Q: What does an ML model of the study of adsorption in HSE06 (starting from r2SCAN's structures) give for the GdSr3(111) surface (space group Pm-3m)?
A: The adsorption energy of OH by HSE06 is -2.37 eV.

Task: estimate the ML model of the study of adsorption in HSE06+D4 (starting from r2SCAN's structures) result for the Ba3LaB24(113) surface (space group P4/mmm).
Answer: adsorption energy of H by HSE06+D4 -0.99 eV

Task: estimate the ML-RPBE result for the Ag2SnTe2(11-2) surface (space group Pm).
Answer: adsorption energy of H by RPBE 0.84 eV

Q: What does ML-r2SCAN give for the (112) surface of Au2CoB2 (space group Immm)?
A: The adsorption energy of NH3 by r2SCAN is -1.15 eV.

Q: What does ML-RPBE give for the (010) surface of Ti3RuO8 (space group Immm)?
A: The adsorption energy of O by RPBE is 2.55 eV.

Q: What does an ML model of the study of adsorption in HSE06 (starting from r2SCAN's structures) give for the Ca2LaTaO6(0001) surface (space group R3)?
A: The adsorption energy of CO by HSE06 is -0.50 eV.

Task: estimate the ML-r2SCAN result for the SnPt2Ga2(102) surface (space group P2_1/c).
Answer: adsorption energy of H by r2SCAN -0.17 eV

Q: What does ML-RPBE give for the (20-1) surface of Hf4BO (space group P2/m)?
A: The adsorption energy of OOH by RPBE is 1.56 eV.

Task: estimate the ML model of the study of adsorption in HSE06 (starting from r2SCAN+rVV10's structures) result for the Er2GaS(111) surface (space group Cmcm).
Answer: adsorption energy of S by HSE06 -2.43 eV

Task: estimate the ML-BEEF-vdW, on RPBE's structures result for the CaHf3Sc9Bi3C4(201) surface (space group C2/m).
Answer: adsorption energy of Cl by BEEF-vdW -3.05 eV

Q: What does an ML model of the study of adsorption in HSE06 (starting from r2SCAN's structures) give for the BaGe4S8(0001) surface (space group R-3m)?
A: The adsorption energy of S by HSE06 is 0.61 eV.

Q: What does ML-r2SCAN give for the NbZn2(102) surface (space group Pnma)?
A: The adsorption energy of H2O by r2SCAN is -0.83 eV.

Q: What does ML-RPBE give for the Cu2SbSe3(010) surface (space group Pnma)?
A: The adsorption energy of CH3 by RPBE is 0.85 eV.

Q: What does ML-RPBE give for the Zr3Ti2Ge3(0001) surface (space group P6_3/mcm)?
A: The adsorption energy of H by RPBE is -1.36 eV.

Task: estimate the ML-r2SCAN result for the Ga4Fe2Si3Se2S(010) surface (space group Pba2).
Answer: adsorption energy of NH3 by r2SCAN -0.98 eV

Q: What does ML-RPBE give for the LaFe(010) surface (space group Cmcm)?
A: The adsorption energy of CH3 by RPBE is 0.50 eV.

Task: estimate the ML-r2SCAN result for the MoYB(210) surface (space group Pnma).
Answer: adsorption energy of H by r2SCAN -1.21 eV

Q: What does an ML model of the study of adsorption in HSE06 (starting from r2SCAN's structures) give for the (10-11) surface of C13H11N3O (space group R3)?
A: The adsorption energy of H by HSE06 is 0.35 eV.

Q: What does an ML model of the study of adsorption in HSE06+D4 (starting from r2SCAN's structures) give for the TaTi2Ge(110) surface (space group P4_2/n)?
A: The adsorption energy of H by HSE06+D4 is -1.24 eV.

Task: estimate the ML-RPBE result for the CaYIn4O8(10-11) surface (space group R3m).
Answer: adsorption energy of O by RPBE 1.56 eV

Q: What does ML-RPBE give for the RuIrO5(101) surface (space group P4_2/mnm)?
A: The adsorption energy of H by RPBE is -1.03 eV.

Q: What does an ML model of the study of adsorption in HSE06 (starting from r2SCAN+rVV10's structures) give for the As4O5(201) surface (space group P4_2/nmc)?
A: The adsorption energy of CO by HSE06 is -0.12 eV.

Q: What does ML-RPBE give for the (10-1) surface of C7H7BO3 (space group Cc)?
A: The adsorption energy of N by RPBE is 1.90 eV.

Q: What does ML-RPBE give for the ScPd8Cu2(001) surface (space group C2/m)?
A: The adsorption energy of O by RPBE is 1.22 eV.